Rough figures, taken from calculations and perturbed at random

[approximate DFT-r2SCAN] α-quartz GeO2, diffusion of interstitial nickel, charge state +1, unpaired electrons: 1: migration barrier (along [0 0 1]) = 0.04 eV
[approximate DFT-r2SCAN] LaAlO3 (space group R-3c), Mo migration by the interstitial mechanism, rhombohedral, charge +2, unpaired electrons: 4 (remark: If the spin changes on the way, to 2 unpaired electrons, the barrier in r2SCAN could be as low as 0.89 eV; If the spin changes on the way, to 2 unpaired electrons, the barrier in HSE06 could be as low as 0.89 eV; If the spin changes on the way, to 0 unpaired electrons, the barrier in r2SCAN in the smaller cell could be as low as 1.03 eV; In r2SCAN, in the smaller cell, this record's own spin lies at only 1.24 eV at the highest saddle of the path with 0 unpaired electrons): migration barrier (in all three dimensions) = 2.44 eV
[approximate DFT-r2SCAN] anatase TiO2, migration of the Hf_Ti–Va_Ti pair, charge state -4 (remark: The r2SCAN search in 216 sites also met a path whose top is at only about 2.3 eV): migration barrier (within the (1 0 -1) plane) = 2.35 eV
[approximate DFT-r2SCAN] zinc-blende GaAs, diffusion of interstitial ruthenium, charge state 0, unpaired electrons: 2 (remark: The search reached its limit of time before it had tried every likely hop, so a lower path is likelier than usual): migration barrier (in all three dimensions) = 0.55 eV